Machine-learning estimates, not calculations

Formula	Symmetry	System	Functional	Remark	Result
monoclinic HfO2	-	N at a site normally held by O and a vacancy on the O sublattice on neighbouring sites	ML-estimated HSE06	shallow levels aren't counted	0/-1 charge-state transition energy above the VBM 4.38 eV
SiC	-	Ba(Si) diffusing via V(Si) in charge state +2, 3C	ML-predicted r2SCAN	-	long-range migration barrier 5.68 eV
Al2O3	R-3c	Pd migration by the interstitial mechanism, corundum, charge +1	estimated HSE06	-	hopping barrier for long-range diffusion 2.02 eV
monoclinic ZrO2	-	complex of the C-on-O substitution and the Fe_i defect at nearest-neighbour separation	ML-estimated HSE06	-	equilibrium binding energy at the conduction band's bottom 0.35 eV
diamond cubic Si	-	single Pt atom replacing Si and a single N interstitial on neighbouring sites	surrogate HSE06	shallow levels aren't counted	transition level below conduction band (+1/0) 0.8 eV
c-BN	-	first-neighbour pair formed by W substituting for B and F occupying one N site	ML-predicted HSE06	-	energy gain upon F_N(-1) + W_B(-1) → F_N–W_B(-2) 3.87 eV